# Properties predicted by machine learning (not simulated directly)

ML-DFT (r2SCAN) gives a film of crystalline Al3Ba on a-ZrO2, with 2 interfacial O atoms per nm² (remark: a learned potential made the glass) an ideal work of separation with unrelaxed surfaces of 2.4 J/m^2.
ML-RPBE gives a (0 0 1) slab of Pd3Al2 (P-1, no. 2) an OH adsorption energy (RPBE) of -0.4 eV.
ML-DFT (r2SCAN) predicts that a (2 1 1) slab of CeMg8SiRh6 (I-42m, no. 121) has an electron work function of 3.6 eV.
ML-hybrid DFT (HSE06) gives a chromium-for-niobium substitution (Cr_Nb) in LuNbO4 (I41/a, no. 88) (remark: further charges may be stable) an ε(0/-1) − E_v of 2.3 eV.